Estimates from a network trained on simulations.

Calculations on ZnIrNiBa (R3m) with ML-r2SCAN meta-GGA yield an intraband plasma frequency of 3.40 eV.

With ML-r2SCAN meta-GGA, we obtain for amorphous 59Ga2O3–29.1ZrO2–12Al2O3 (mol%) (remark: a learned potential made the glass) a static relative permittivity ε_r of 12.7.

Calculations on a (011)-oriented surface of Ga3ZnLa3 (C2/m) with ML-RPBE yield an energy of carbon adsorption with the revised Perdew–Burke–Ernzerhof (RPBE) functional of 2.13 eV.

With ML-r2SCAN meta-GGA, we obtain for crystalline CoW on amorphous ZrO2 (remark: a learned potential made the glass; this method failed a lab check) an effective workfunction Φ_eff of 4.12 eV.

With ML-r²SCAN+rVV10, we obtain for ML ZrSe2 on an Au(111) electrode an unrelaxed work of adhesion of 0.65 J m-2.

With ML-r²SCAN+rVV10, we obtain for YTlCs2F6 (P21/c) an effective mass of a hole (m*_h) of 1.66 m_0.

With ML-r2SCAN meta-GGA, we obtain for Ir3Nb (P63/mmc) a compression modulus of 340 GPa.

With ML-r2SCAN meta-GGA, we obtain for Sn6Ag8Y4Sb3 (I-42d) a heat of formation of -0.41 eV/atom.

Calculations on the β-Al0.5In0.25Ga1.25O3–β-AlxIn1−xGaO3 (x = 0.5) heterointerface, strained to β-Al0.75Ga1.25O3 (010) with an ML model of a dielectric-dependent hybrid + SOC (remark: this method failed a lab check) yield a ΔE_v (β-Al0.5In0.25Ga1.25O3 relative to β-Al0.5In0.5GaO3) of -0.13 eV.

Calculations on amorphous Mg0.55Si0.45O1.303N0.098 with an ML model of a learned potential yield a mass density (ρ) of 2.72 g/cm^3.

Calculations on RbLuMgSe3 (Cmcm) with ML-r2SCAN meta-GGA yield a heat of formation of -1.78 eV/atom.

Calculations on a SiC(110) [F-43m]/cubic ZrO2(111) stack with ML-r²SCAN+rVV10 (remark: this method failed a lab check) yield an ideal work of separation of 2.30 J m-2.

With ML-r2SCAN meta-GGA, we obtain for a (110)-oriented surface of ReSr2S4 (P4/n) an ionization potential of 3.77 eV.

Calculations on PbTiO3/La0.5Y0.5Al0.25Sc0.75O3 on GdScO3(001) with an ML model of a dielectric-dependent hybrid + SOC (remark: this method failed a lab check) yield a ΔE_c (La0.5Y0.5Al0.25Sc0.75O3 relative to PbTiO3) of 2.94 eV.

Calculations on H_i in CdIn2O4 (cadmium indium oxide) (Fd-3m) with an ML model of the study of a defect (r²SCAN, against HSE06's band edges) (remark: further charges may be stable) yield a defect formation energy for a midgap Fermi level, minimized over the allowed atomic chemical potentials of -0.28 eV.

With ML-r2SCAN meta-GGA, we obtain for amorphous Zr43Ir39N18 (remark: a learned potential made the glass) a mass density (ρ) of 11.44 g/cm^3.

Calculations on Sn4CrLa3O12 (C2/m) with ML-r²SCAN+U (remark: without LO-TO splitting) yield a top zone-centre optical mode of 660 1/cm.

With ML-r2SCAN meta-GGA, we obtain for amorphous Ni56B23W21 (remark: a learned potential made the glass; the modulus is about 15% above a fully relaxed glass's) a Young's modulus of elasticity of 181 GPa.

With ML-r²SCAN+rVV10, we obtain for Ru(0001) on top of MgB2(10−11) (remark: this method failed a lab check) an ideal work of separation of 3.87 J m-2.

With ML-r2SCAN meta-GGA, we obtain for TiCd2GeSb4 (I-4) a low-frequency dielectric constant of 20.7.

With ML-HSE06 hybrid DFT, we obtain for a (001)-oriented surface of Ga4MgO7 (C2/c) (from the bulk band edges) an ionization potential of 8.81 eV.

With ML-r²SCAN+rVV10 with HSE06 band edges, we obtain for Mg_Te in Mg9Bi2Te6 (C2) (remark: further charges may be stable) a (0/-) thermodynamic transition level above the valence band edge of 1.71 eV.

With ML-r²SCAN+rVV10, we obtain for Ga2P (Cmce) a mean linear CTE at 300 K of 11.8 10⁻⁶/K.

Calculations on MgCN2(01-12) with a MoP2(010) overlayer with ML-r²SCAN+rVV10 with HSE06 band edges (remark: this method failed a lab check) yield a Schottky barrier height for electrons of 2.94 eV.

With ML-r2SCAN meta-GGA, we obtain for Zr in Ni at 400 K a GB segregation free energy of -1.16 eV.

With ML-r2SCAN meta-GGA, we obtain for Zr6AsBi2 (P-62m) an intraband plasma frequency of 2.05 eV.

Calculations on Ba and In on each other's sites in BaIn2As2 (P21/m) (charge: 0) with ML-r²SCAN+rVV10 yield an energy required to interchange two atoms on nearby lattice sites of 2.23 eV.

With ML-RPBE, we obtain for the (113) surface of ScRuSb (P4mm) an E_ads of COOH (RPBE) of -1.78 eV.

Calculations on WPbLiF8 (I41/a) (calculated at 300 K) with ML-r²SCAN+U yield a lattice thermal conductivity κ_pure of isotopically pure material of 0.84 W/(m K).

Calculations on Fe(110) on top of LaInO3(100) with ML-r²SCAN+rVV10 with HSE06 band edges yield a Schottky barrier height for electrons of 1.01 eV.

Calculations on CuPd(110) on LaAlO3(11−20) (rhombohedral perovskite structure) with ML-r²SCAN+rVV10 with HSE06 band edges yield a Schottky barrier height for electrons of 1.96 eV.

Calculations on a (112)-oriented surface of InZn2Mg8 (Immm) with ML-r²SCAN+rVV10 yield an E_vac − E_F of 3.86 eV.